Estimates from a network trained on simulations for real and hypothetical materials

crystal	space group	functional	result
intermetallic La6AlInIr16	R3m	ML-DFT-r2SCAN	plasma frequency 2.0 eV
intermetallic Sr2Ni3PtIn4	P-4m2	ML-DFT-r2SCAN	plasma frequency 4.3 eV
intermetallic Sm2Ho4In9Sn12	Cmce	ML-DFT-r2SCAN	plasma frequency 3.6 eV
S2NbTiN4	P2/m	ML-DFT-r2SCAN	plasma frequency 3.1 eV
Mg2Zn3Cd9Au6	Cmmm	ML-DFT-r2SCAN	plasma frequency 6.3 eV
BaLa2SiS4	Cmcm	ML-r²SCAN+rVV10	plasma frequency 1.8 eV
Rh2MnPdPt2Al2	P-4m2	ML-DFT-r2SCAN	plasma frequency 4.2 eV
Sc4Lu11S22	C2/m	ML-DFT-r2SCAN	plasma frequency 1.2 eV
intermetallic Zr2Au3	P4/nmm	ML-DFT-r2SCAN	plasma frequency 3.0 eV
intermetallic Ca4ScPd5	P4/mmm	ML-DFT-r2SCAN	plasma frequency 4.6 eV
iron copper boride Fe2CuB	Cmcm	ML-DFT-r2SCAN	plasma frequency 4.3 eV
Y4SiAsSb2	P2/m	ML-DFT-r2SCAN	plasma frequency 2.9 eV
intermetallic Ca2YFe2	P4/mbm	ML-DFT-r2SCAN	plasma frequency 2.0 eV
CuNiSn6BiSe3	P-62m	ML-DFT-r2SCAN	plasma frequency 3.9 eV
Sc12Ti3Fe5Ni3Be	R3m	ML-DFT-r2SCAN	plasma frequency 1.7 eV
PdCrTe6	P-1	ML-DFT-r2SCAN	plasma frequency 2.3 eV
intermetallic Ag3Ni2Mo9	Immm	ML-DFT-r2SCAN	plasma frequency 3.8 eV
Zn2InGa4BiRu2	Pmmn	ML-DFT-r2SCAN	plasma frequency 3.4 eV
intermetallic Zn2Mg12Al5	C2/m	ML-DFT-r2SCAN	plasma frequency 5.1 eV
Tb12Hf12ZrAl8Cu	P31m	ML-DFT-r2SCAN	plasma frequency 1.8 eV
intermetallic Zr3Mo2	I4/mmm	ML-r²SCAN+rVV10, from the Fermi surface	mean plasma frequency 5.1 eV
intermetallic Sc5Rh3	P-1	ML-DFT-r2SCAN	plasma frequency 2.0 eV
Hf3AlCr3Fe4Si6	Cmcm	ML-DFT-r2SCAN	plasma frequency 1.5 eV
intermetallic TaFe2Rh	P4_2/m	ML-DFT-r2SCAN	plasma frequency 3.5 eV